Estimated by a model fitted to DFT

Fm-3m Cu(110) with a Pm-3m TiIr3(111) overlayer by surrogate r2SCAN+rVV10 -> work of separation W_sep 3.65 J m-2
C2/m Ni3Sn4(001) with a Pnma Ni2Si(001) overlayer by surrogate r2SCAN+rVV10 -> work of separation W_sep 2.73 J m-2
Pm-3m TlBr(100) with a R3m BaTiO3(11-20) overlayer by surrogate r2SCAN+rVV10 -> work of separation W_sep 0.26 J m-2
R-3m SnSb2Te4(0001) with a Pm-3m YPd3(111) overlayer by surrogate r2SCAN+rVV10 (remark: this method failed a lab check: work of separation) -> work of separation W_sep 1.4 J m-2
Fm-3m Pd(111) on P21 HfZrO4(001) [ferroelectric hafnia (100)] by surrogate r2SCAN+rVV10 (remark: this method failed a lab check: work of separation) -> work of separation W_sep 1.41 J m-2
P63mc ZnS(0001)A with a Pnma TiSi(001) overlayer by surrogate r2SCAN+rVV10 (remark: this method failed a lab check: work of separation) -> work of separation W_sep 1.53 J m-2
I4/mcm CuAl2(211) with a Pm-3m TbHg(100) overlayer by surrogate r2SCAN+rVV10 -> work of separation W_sep 2.71 J m-2
F-43m ZrCoBi(110) with a R-3m TlBiS2(10-14) overlayer by surrogate r2SCAN+rVV10 -> work of separation W_sep 1.36 J m-2
P42/nmc HfO2(100) on I-42d CuInTe2(110) by surrogate r2SCAN+rVV10 -> work of separation W_sep 0.63 J m-2
Fm-3m Al(110) with a Fm-3m Pt(111) overlayer by surrogate r2SCAN+rVV10 -> work of separation W_sep 4.59 J m-2
P42/mnm Bi2MgO6(110) with a Pm-3m SrZrO3(110) overlayer by surrogate r2SCAN+rVV10 -> work of separation W_sep 1.79 J m-2
P4/nmm LaCuOSe(100) on Pnma CsPbBr3(010) by surrogate r2SCAN+rVV10 -> work of separation W_sep 0.62 J m-2